These calculated values have been blurred a little, so none is exact

Task: estimate the approximate r2SCAN result for Pt diffusing interstitially in SiC (space group P6$_3$mc, #186) (4H, neutral charge state).
Answer: migration barrier (within the (0 0 1) plane) 0.7 eV

Q: What does approximate r2SCAN give for Br migration by the interstitial mechanism in GaN (space group P63mc) (wurtzite, charge -1)?
A: The migration barrier (in all three dimensions) is 0.69 eV.